These calculated values have been blurred a little, so none is exact

C-type Sc₂O₃, substitutional F on the O site complexed with an O vacancy (F_O–V_O)
functional: approximate hybrid DFT (HSE06)
E_b (F_O⁻ + V_O⁻ + e⁻ -> (F_O-V_O)³⁻, energy released on pairing): 0.29 eV